HfNb₂O₇ (space group Ima2, #46)
functional: ML-r2SCAN+SOC
CB spin-splitting coefficient α: 0.0857 eV Å

K2Pb2USe6 (space group C2/m)
functional: ML-r2SCAN+SOC
CB spin-splitting coefficient α: 0.0000 eV Å

Rb₃Y₂BiSe₆ (space group C2/m, #12)
functional: ML-r2SCAN+SOC
CB spin-splitting coefficient α: 0.0000 eV Å

RaCa₃As₈ (space group P4̄2₁m, #113)
functional: ML-r2SCAN+SOC
CB spin-splitting coefficient α: 0.0883 eV Å

Ca₂SnTe₃ (space group Immm, #71)
functional: ML-r2SCAN+SOC
CB spin-splitting coefficient α: 0.0000 eV Å

TlSbO₃ (space group C2/m, #12)
functional: ML-r2SCAN+SOC
CB spin-splitting coefficient α: 0.0000 eV Å

Zn₄Hg₈As₃Se₆Cl₃ (space group P1, #1)
functional: ML-r2SCAN+SOC
CB spin-splitting coefficient α: 0.1845 eV Å

KCd₂AlTe₄ (space group P2₁/c, #14)
functional: ML-r2SCAN+SOC
CB spin-splitting coefficient α: 0.0010 eV Å

Au₂As₃Xe₂F₁₉ (space group P1̄, #2)
functional: ML-r2SCAN+SOC
CB spin-splitting coefficient α: 0.0000 eV Å

C₂₁H₁₆AsNO (space group P1̄, #2)
functional: ML-r2SCAN+SOC
CB spin-splitting coefficient α: 0.0000 eV Å

Ba₆CaMg₂P₆ (space group Cc, #9)
functional: ML-r2SCAN+SOC
CB spin-splitting coefficient α: 0.0681 eV Å

Rb₂Y₄Cu₄S₉ (space group Fmm2, #42)
functional: ML-r2SCAN+SOC
CB spin-splitting coefficient α: 0.0609 eV Å

RhBr₃ (space group C2/m, #12)
functional: ML-r2SCAN+SOC
CB spin-splitting coefficient α: 0.0000 eV Å

AgCaScCl6 (space group P-31c)
functional: ML-r2SCAN+SOC
CB spin-splitting coefficient α: 0.0000 eV Å

SrS₂ (space group I4/mcm, #140)
functional: ML-r2SCAN+SOC
CB spin-splitting coefficient α: 0.0000 eV Å

Cs2W3O10 (space group C2/c)
functional: ML-r2SCAN+SOC
CB spin-splitting coefficient α: 0.0000 eV Å

Sr₂PdTiO₆ (space group P2₁/c, #14)
functional: ML-r2SCAN+SOC
CB spin-splitting coefficient α: 0.0000 eV Å

C7H12O10PtS (space group P-1)
functional: ML-r2SCAN+SOC
CB spin-splitting coefficient α: 0.0000 eV Å

AgInF₆ (space group P2₁, #4)
functional: ML-r2SCAN+SOC
CB spin-splitting coefficient α: 0.0727 eV Å

Cr₂O₂(SO₃) (space group P2₁/c, #14)
functional: ML-r2SCAN+SOC
CB spin-splitting coefficient α: 0.0000 eV Å

SrCd(SO₄)₂ (space group P3̄, #147)
functional: ML-r2SCAN+SOC
CB spin-splitting coefficient α: 0.0000 eV Å

C₁₃H₁₆AgClS₂ (space group P1̄, #2)
functional: ML-r2SCAN+SOC
CB spin-splitting coefficient α: 0.0000 eV Å

C₂₀H₃₂O₂Si₄ (space group P1̄, #2)
functional: ML-r2SCAN+SOC
CB spin-splitting coefficient α: 0.0000 eV Å

Na₂Ca(CO₃)₂ (space group P3₁21, #152)
functional: ML-r2SCAN+SOC
CB spin-splitting coefficient α: 0.0321 eV Å

K₂Mg₂Si₂O₇ (space group P3̄1m, #162)
functional: ML-r2SCAN+SOC
CB spin-splitting coefficient α: 0.0000 eV Å

Mg₃SrTe₄ (space group Cmmm, #65)
functional: ML-r2SCAN+SOC
CB spin-splitting coefficient α: 0.0000 eV Å

Ag₃GaTiTe₄ (space group P4̄3m, #215)
functional: ML-r2SCAN+SOC
CB spin-splitting coefficient α: 0.2698 eV Å

Sb₂₄H₄₂As₂Br₂Pd (space group P1̄, #2)
functional: ML-r2SCAN+SOC
CB spin-splitting coefficient α: 0.0000 eV Å

Ga₁₄H₈AgN₅ (space group C2/c, #15)
functional: ML-r2SCAN+SOC
CB spin-splitting coefficient α: 0.0000 eV Å

RbNb2H3Se3S2 (space group R-3m)
functional: ML-r2SCAN+SOC
CB spin-splitting coefficient α: 0.0000 eV Å

Ga₂₆H₁₈I₂Ba₂Pd (space group P1̄, #2)
functional: ML-r2SCAN+SOC
CB spin-splitting coefficient α: 0.0000 eV Å

C₄H₁₀CaS₂O₁₀ (space group C2/c, #15)
functional: ML-r2SCAN+SOC
CB spin-splitting coefficient α: 0.0000 eV Å